# A fitted model's guesses for materials that may not exist (not first-principles results)

Compound & Theory & Remark & Formation energy E$_f$ [eV atom⁻¹] \\
\hline
amorphous Y67Mg17Si10Hf6 oxide & ML-r2SCAN+rVV10 & a learned potential made the glass & -3.62 \\
melt-quenched amorphous Si–Al–O–N (28.9 at.% Si, 10.1 at.% Al, 37.2 at.% O and 23.8 at.% N) & ML-r2SCAN+rVV10 & a learned potential made the glass & -2.18 \\
melt-quenched amorphous Si–Ta–Zr–O (17.6 at.% Si, 8.3 at.% Ta, 6.1 at.% Zr and 68.1 at.% O) & ML-r2SCAN+rVV10 & a learned potential made the glass & -3.08 \\
melt-quenched amorphous Si–Zr–Mg–O (20.4 at.% Si, 9.2 at.% Zr, 5.6 at.% Mg and 64.8 at.% O) & ML-r2SCAN+rVV10 & a learned potential made the glass & -3.14 \\
amorphous Si58K42 oxide & ML-r2SCAN+rVV10 & a learned potential made the glass & -2.78 \\
amorphous Al42Zn27Sb26P5 oxide & ML-r2SCAN+rVV10 & a learned potential made the glass & -2.30 \\
amorphous Ni75Al25 & ML-r²SCAN & a learned potential made the glass & -0.25 \\
melt-quenched amorphous Hf–Mg–O–N (32 at.% Hf, 4.4 at.% Mg, 54.1 at.% O and 9.5 at.% N) & ML-r2SCAN+rVV10 & a learned potential made the glass & -3.34 \\
melt-quenched amorphous ZrB (atomic ratio Zr:B = 36:64, 2.106 g/cc) & ML-r2SCAN+rVV10 & a learned potential made the glass & -0.46 \\
melt-quenched amorphous Nb–Zr–Mg–O (19.4 at.% Nb, 8.2 at.% Zr, 3.8 at.% Mg and 68.7 at.% O) & ML-r2SCAN+rVV10 & a learned potential made the glass & -3.07 \\
melt-quenched amorphous Si–Sr–O–N (24.4 at.% Si, 16.3 at.% Sr, 48.1 at.% O and 11.3 at.% N) & ML-r2SCAN+rVV10 & a learned potential made the glass & -2.79 \\
melt-quenched amorphous C:H (41 at.% C and 59 at.% H, 2.291 g/cc) & ML-r2SCAN+rVV10 & a learned potential made the glass & 0.08 \\
amorphous B57Zr12Hf14H17 at 3.148 g/cm³ & ML-r2SCAN+rVV10 & a learned potential made the glass & -0.05 \\
a-FeCoAlB (atomic ratio Fe:Co:Al:B = 48:13:11:28) & ML-r²SCAN & a learned potential made the glass & -0.06 \\
melt-quenched amorphous Nb–Ti–Si–O (12.2 at.% Nb, 11.3 at.% Ti, 7.8 at.% Si and 68.7 at.% O) & ML-r2SCAN+rVV10 & a learned potential made the glass & -3.01 \\
amorphous Fe25Co44P18B13 & ML-r²SCAN & a learned potential made the glass & -0.13 \\
melt-quenched amorphous Zn–Mg–Si–Al–O–N (27.1 at.% Zn, 13.8 at.% Mg, 6.6 at.% Si, 3.6 at.% Al, 27.4 at.% O and 21.5 at.% N) & ML-r2SCAN+rVV10 & a learned potential made the glass & -1.54 \\
amorphous Ga16Al9Te75 & ML-r2SCAN+rVV10 & a learned potential made the glass & -0.16 \\
melt-quenched amorphous WTiN (atomic ratio W:Ti:N = 67:25:8) & ML-r²SCAN & a learned potential made the glass & 0.12 \\
amorphous Si67Ge28La5 oxynitride with 15% N & ML-r2SCAN+rVV10 & a learned potential made the glass & -2.36 \\
amorphous Zr54Al28Zn18 oxide & ML-r2SCAN+rVV10 & a learned potential made the glass & -3.27 \\
melt-quenched amorphous Zn–Si–W–Sn–O (14.5 at.% Zn, 13.5 at.% Si, 5.5 at.% W, 2.9 at.% Sn and 63.6 at.% O) & ML-r2SCAN+rVV10 & a learned potential made the glass & -2.28 \\
melt-quenched amorphous Si–Pb–Al–B–O (19.2 at.% Si, 7.5 at.% Pb, 5.6 at.% Al, 5.3 at.% B and 62.3 at.% O) & ML-r2SCAN+rVV10 & a learned potential made the glass & -2.70 \\
amorphous Ga92Zr8 oxynitride with 35% N & ML-r2SCAN+rVV10 & a learned potential made the glass & -1.59 \\